Output of a DFT surrogate for materials that may not exist (not first-principles results):

When a-SiO2 with a RhTa overlayer is calculated with ML-r2SCAN meta-GGA (remark: a learned potential made the glass; this method failed a lab check), the gate electrode EWF is 4.18 eV. We ran ML-r2SCAN meta-GGA on a-SiO2 with a crystalline NbWC2 overlayer (remark: a learned potential made the glass; this method failed a lab check) and found that its gate electrode EWF is 4.12 eV. When a-Al2O3 with a largely disordered Ca overlayer is calculated with ML-r2SCAN meta-GGA (remark: a learned potential made the glass; this method failed a lab check), the gate electrode EWF is 3.14 eV. We ran ML-r2SCAN meta-GGA on a-ZrO2 with an Au3Ba overlayer, with 7 interfacial O atoms per nm² (remark: a learned potential made the glass; this method failed a lab check) and found that its gate electrode EWF is 4.69 eV. We ran ML-r2SCAN meta-GGA on Pt3V on amorphous ZrO2 (remark: a learned potential made the glass; this method failed a lab check) and found that its gate electrode EWF is 4.73 eV. We ran ML-r2SCAN meta-GGA on CoCr on amorphous ZrO2 with 4.5 O/nm² between them (remark: a learned potential made the glass; this method failed a lab check) and found that its gate electrode EWF is 4.50 eV. We ran ML-r2SCAN meta-GGA on a-Al2O3 with a CrW overlayer (remark: a learned potential made the glass; this method failed a lab check) and found that its gate electrode EWF is 4.07 eV. We ran ML-r2SCAN meta-GGA on a-ZrO2 with an Au3Ta overlayer, with 7 interfacial O atoms per nm² (remark: a learned potential made the glass; this method failed a lab check) and found that its gate electrode EWF is 5.16 eV.